Q: What does ML-DFT (r2SCAN) give for GeP₂ (P4₃2₁2)?
A: The maximum longitudinal piezoelectric voltage coefficient is 3 mV m/N.

Q: What does ML-DFT (r2SCAN) give for CsSbB₂O₆ (Cc)?
A: The maximum longitudinal piezoelectric voltage coefficient is 29 mV m/N.

Task: estimate the ML-DFT (r2SCAN) result for HgBeS₂ (I4̄2d).
Answer: maximum longitudinal piezoelectric voltage coefficient 26 mV m/N

Q: What does ML-DFT (r2SCAN) give for CuAlSiTe₄ (I4̄)?
A: The maximum longitudinal piezoelectric voltage coefficient is 15 mV m/N.

Q: What does ML-r2SCAN+rVV10 and r2SCAN give for HgMg₇Te₈ (F4̄3m)?
A: The maximum longitudinal piezoelectric voltage coefficient is 53 mV m/N.

Task: estimate the ML-DFT (r2SCAN) result for SrGa₄O₇ (Pmn2₁).
Answer: maximum longitudinal piezoelectric voltage coefficient 227 mV m/N

Q: What does ML-r2SCAN+rVV10 and r2SCAN give for Bi4Te3S3 (Ima2)?
A: The maximum longitudinal piezoelectric voltage coefficient is 60 mV m/N.

Q: What does ML-r2SCAN+U and HSE06 give for FeVTiO₆ (P4₂nm)?
A: The maximum longitudinal piezoelectric voltage coefficient is 5 mV m/N.

Task: estimate the ML-DFT (r2SCAN) result for CdSiSbP (Cc).
Answer: maximum longitudinal piezoelectric voltage coefficient 11 mV m/N

Task: estimate the ML-DFT (r2SCAN) result for NaInPS4 (I-4).
Answer: maximum longitudinal piezoelectric voltage coefficient 195 mV m/N

Q: What does ML-DFT (r2SCAN) give for Cd₂GeSe₄ (I4̄2m)?
A: The maximum longitudinal piezoelectric voltage coefficient is 68 mV m/N.

Task: estimate the ML-DFT (r2SCAN) result for AuGeAs (C2).
Answer: maximum longitudinal piezoelectric voltage coefficient 14 mV m/N

Q: What does ML-r2SCAN and HSE06 give for Hg₇MgPt₂O₁₂ (C2)?
A: The maximum longitudinal piezoelectric voltage coefficient is 16 mV m/N.

Q: What does ML-r2SCAN+U and HSE06 give for BaCuCoF6 (Cmc21)?
A: The maximum longitudinal piezoelectric voltage coefficient is 105 mV m/N.

Q: What does ML-r2SCAN+U and PBEsol+U give for Ca₄CoO₅ (P3m1)?
A: The maximum longitudinal piezoelectric voltage coefficient is 78 mV m/N.

Task: estimate the ML-r2SCAN+U and HSE06 result for Ba₈Fe₂O₅(AsO₄)₄ (P1).
Answer: maximum longitudinal piezoelectric voltage coefficient 36 mV m/N

Task: estimate the ML-r2SCAN+rVV10 and r2SCAN result for TlAg47S24 (Amm2).
Answer: maximum longitudinal piezoelectric voltage coefficient 85 mV m/N

Q: What does ML-DFT (r2SCAN) give for BaGa₂As₂O₇ (R32)?
A: The maximum longitudinal piezoelectric voltage coefficient is 33 mV m/N.

Task: estimate the ML-r2SCAN+rVV10 and r2SCAN result for NbSI₃ (C2).
Answer: maximum longitudinal piezoelectric voltage coefficient 196 mV m/N

Q: What does ML-DFT (r2SCAN) give for Sr₃SiO₅ (P6₃mc)?
A: The maximum longitudinal piezoelectric voltage coefficient is 75 mV m/N.

Q: What does ML-DFT (r2SCAN) give for SrHPO₄ (Fdd2)?
A: The maximum longitudinal piezoelectric voltage coefficient is 21 mV m/N.

Q: What does ML-DFT (r2SCAN) give for N2H9InP2O8 (Fdd2)?
A: The maximum longitudinal piezoelectric voltage coefficient is 65 mV m/N.

Q: What does ML-r2SCAN+rVV10 and r2SCAN give for SrAg₂HfSe₄ (I222)?
A: The maximum longitudinal piezoelectric voltage coefficient is 120 mV m/N.

Q: What does ML-DFT (r2SCAN) give for Nb2Co2GaSb (I-42d)?
A: The maximum longitudinal piezoelectric voltage coefficient is 21 mV m/N.

Task: estimate the ML-DFT (r2SCAN) result for CdSnAsP (I2₁2₁2₁).
Answer: maximum longitudinal piezoelectric voltage coefficient 5 mV m/N

Task: estimate the ML-DFT (r2SCAN) result for MnSiAsP (I2₁2₁2₁).
Answer: maximum longitudinal piezoelectric voltage coefficient 8 mV m/N

Task: estimate the ML-DFT (r2SCAN) result for NaLa(CO3)2 (Pmc21).
Answer: maximum longitudinal piezoelectric voltage coefficient 22 mV m/N

Task: estimate the ML-r2SCAN+rVV10 and r2SCAN result for Mg₅Cd₁₀Te₂Se₁₀S₃ (Cmc2₁).
Answer: maximum longitudinal piezoelectric voltage coefficient 92 mV m/N

Task: estimate the ML-r2SCAN+rVV10 and r2SCAN result for KNdSnS₄ (P2₁).
Answer: maximum longitudinal piezoelectric voltage coefficient 89 mV m/N

Q: What does ML-DFT (r2SCAN) give for AgLuGeO₄ (I4̄)?
A: The maximum longitudinal piezoelectric voltage coefficient is 58 mV m/N.

Q: What does ML-r2SCAN+rVV10 and r2SCAN give for ZnCd4Se5 (I-4)?
A: The maximum longitudinal piezoelectric voltage coefficient is 51 mV m/N.